To the reader: each result here is what a machine-learned model estimates the named functional would give, not a calculation or measurement. Some random noise has been added.

Applied to Al(111) bonded to MgB-terminated MgB₂(101̄4) with 7.8 atoms of Cr per square nanometre in between (remark: not checked against measurements), ML-predicted DFT (r2SCAN) gives the film-substrate work of separation (including relaxation, with the impurity remaining on the surface where it is more stable) as about 3.16 J m⁻².
Question: For the Ti(0001)-on-Al-terminated Ti₂AlC(0001) interface carrying Cl at a dose of 1.4e15 cm^-2 (remark: not checked against measurements), what is the relaxed work of adhesion in ML-predicted DFT (r2SCAN)? Answer: about 0.80 J m⁻².
Density functional theory with ML-predicted hybrid DFT (HSE06) puts the binding energy E_b (energy cost of separating the pair) for neutral pair from neutral constituents for Au on Al's site next to Cl on O's site in α-Al2O3 (R-3c) at 6.2 eV.
With exchange and correlation described by ML-predicted DFT (r2SCAN), the relaxed adhesion energy (work per area to split the interface, minimized over which surface keeps the impurity) for the Sn(100)/Mo₅Si₃(101) interface after the addition of O at 1/2 monolayer coverage (remark: not checked against measurements) is about 1.12 J m⁻².
Applied to substitutional Si on the Al site next to the Pt interstitial in rhombohedral lanthanum aluminate (R3̄c, rhombohedral), ML-predicted hybrid DFT (HSE06) gives the E_b (neutral defects, positive means attraction) as 1.1 eV.
ML-predicted hybrid DFT (HSE06) | interstitial C next to interstitial Zn in zinc-blende SiGe (F-43m, an ordered alloy) | pairing energy (> 0 is attractive) for neutral defects | 1.49 eV
If you need the bulk-to-interface segregation energy for an interface between Nb₃Ge and Si(001) containing H at an interstitial site (remark: an idealized interface), ML-predicted DFT (r2SCAN) gives -1.50 eV.
Question: For La₂SiO₅(1̄01) coated with V(110), with an amount of F equivalent to 1/3 ML at the boundary (remark: not checked against measurements), what is the relaxed film-substrate work of separation in ML-predicted DFT (r2SCAN)? Answer: 1.1 J m⁻².
The ML-predicted DFT (r2SCAN) number for the dopant segregation energy (positive if the dopant prefers the semiconductor interior to every interface site) of interstitial Na where Ca₅Ge₃ meets Si(001) (remark: an idealized interface) is -1.3 eV.
For As on a host lattice site located at the Ge(001)/Ir boundary (remark: an idealized interface), we find the ML-predicted DFT (r2SCAN) solute segregation energy (energy with the dopant at its preferred interface site less that with it in the semiconductor) to be -1.6 eV.
System: a complex of a substitutional Bi impurity at the S site and a substitutional Li impurity at the Mo site (Bi_S–Li_Mo) in 2H-MoS2 (#194); functional: ML-predicted hybrid DFT (HSE06); binding energy (neutral defects, positive if bound): 0.76 eV.
Checked the ML-predicted DFT (r2SCAN) segregation energy (energy change on moving the dopant from inside the semiconductor to its most stable interface site) for an interface between NiGe and SiGe(001) containing a single vanadium interstitial (remark: an idealized interface) and got -1.6 eV.
